Properties predicted by machine learning for possibly hypothetical materials (not first-principles results).

We ran ML-r2SCAN meta-GGA on monoclinic Ag1 Ca1 Sc1 Se3 in P2_1/m and found that its energy separation to the next conduction band is 0.31 eV. We ran ML-r2SCAN shifted to the HSE06 gap+SOC on triclinic Gd1 O3 Y1 in P-1 and found that its static electronic birefringence is 0.039. We ran ML-r2SCAN+rVV10 shifted to the HSE06 gap on trigonal As1 Cl6 Cs1 Na1 in P312 and found that its static refractive index n(0) is 1.84. We ran ML-r2SCAN+U+rVV10 on triclinic Au2 F10 Xe1 in P-1 and found that its mean sound velocity vm is 1.34 km s⁻¹. When Ba5OSe4 in I4 is calculated with ML-HSE06 hybrid DFT, the birefringence is 0.010. We ran ML-r2SCAN+rVV10 on monoclinic MoO2(100) deposited on InSe(0001) [P-6m2] and found that its minimum distance across the interface d_min is 2.98 Å. We ran ML-r2SCAN+U on tetragonal O7 Sr3 Ti1 V1 in I4mm and found that its vibrational free energy at 600 K is -68 meV/atom. We ran ML-r2SCAN meta-GGA on Y4CaMg5 in P4/mmm and found that its ε2^inter(3 eV) is 9.2. We ran ML-r2SCAN+rVV10 shifted to the HSE06 gap on orthorhombic N2 Na8 O6 S1 Tl12 in Pmn2_1 and found that its absorption threshold for vertical transitions at α = 10 μm⁻¹ is 2.02 eV. We ran ML-r2SCAN meta-GGA on eta-Mo6Co6C and found that its magnetisation μ0M is 0.820 T. We ran ML-r2SCAN+SOC on monoclinic Au2 Ca1 O16 Te4 in C2/m and found that its valence-band spin-splitting strength αv is 0.0000 eV Å. When Be_i in tetragonal Be1 Cd1 S2 in I-42d (optimal growth conditions for forming the defect) is calculated with ML-r2SCAN with HSE06 band edges (remark: further charges may be stable), the formation energy (charge +2, Fermi level at VBM) is -1.47 eV. We ran ML-r2SCAN meta-GGA on monoclinic Ag2 Li1 Nb4 Ni3 in C2/c and found that its lowest Drude plasma frequency is 2.17 eV. We ran ML-r2SCAN meta-GGA on Ti4Zn9Si2Ni18Au3 in Pm and found that its ε2^inter(1.5 eV) is 30.5. When orthorhombic Cs1 La1 Te3 Zn1 in Cmcm is calculated with ML-r2SCAN+rVV10, the crystallographic density Dx is 5.18 g cm⁻³. When trigonal Al3 Cu2 in P-3m1 is calculated with ML-r2SCAN meta-GGA, the vibrational free energy at 1000 K is -318 meV/atom. When Au3Ga2Al in Pmmn is calculated with ML-r2SCAN meta-GGA, the modulus of hydrostatic compression is 110 GPa. We ran ML-r2SCAN meta-GGA on monoclinic B1 Ni6 Pd6 Rh2 Zn6 in Pc and found that its lowest of the three principal unscreened plasma energies is 3.18 eV. We ran ML-r2SCAN meta-GGA on Ti6BSn2 in P-62m and found that its luminous transmittance of a 10 nm thick film is 28.5 %. When Hf(0001) on NbN(001) (rock salt structure) is calculated with ML-r2SCAN+rVV10 (remark: this method failed a lab check), the effective work of adhesion min(W_sep, 2γ_metal) is 3.38 J/m². We ran ML-r2SCAN+rVV10 on Cs2La2PoSe3 in Cc and found that its hole effective mass along c is 2.26 m₀. We ran ML-r2SCAN meta-GGA on Na2RhO2F in P-3m1 and found that its average volume per atom is 11.2 Å³ per atom. We ran ML-r2SCAN+rVV10 and r2SCAN on orthorhombic O4 Sc1 Ta1 in Cmc2_1 and found that its integrated IR intensity (strongest peak) is 1811 km/mol. We ran ML-HSE06 hybrid DFT on tetragonal Cl6 Cs2 Cu1 Mn1 in I4/mmm and found that its estimated minimum direct band gap is 1.52 eV. When hexagonal Ag6 La1 Mg20 Pd5 Pt2 in P-6 is calculated with ML-r2SCAN meta-GGA, the root-mean-square Fermi velocity is 5.95 ×10⁵ m/s. When orthorhombic Ca2 Cu3 O6 in Fmmm is calculated with ML-r2SCAN meta-GGA, the electrical resistivity times electron mean free path (ρ·λ) for transport along the best axis is 28.0 ×10⁻¹⁶ Ω m². When monoclinic Hf2 Ni1 P1 in P2_1/m is calculated with ML-r2SCAN meta-GGA, the 650 nm reflectance is 45.0 %. When monoclinic Cl6 Hg3 Se2 Zr1 in P2_1/c is calculated with ML-r2SCAN+rVV10, the estimated volumetric deformation potential of the energy gap is 0.82 eV. We ran ML-r2SCAN meta-GGA on orthorhombic Ca3 Ga2 Pt2 in Pbcm and found that its free-carrier plasma energy without interband screening is 2.14 eV. We ran ML-r2SCAN and r2SCAN+rVV10 on HgZnTe2 in Pmn21 and found that its electronic zero-frequency reflectivity R(0) is 0.274. When La6Hf2TiSn12Rh9 in Pmmm is calculated with ML-r2SCAN meta-GGA, the 650 nm reflectance is 50.2 %. When tetragonal Co2 La3 Sn3 in I4/mmm is calculated with ML-r2SCAN meta-GGA, the Young's modulus E is 88 GPa.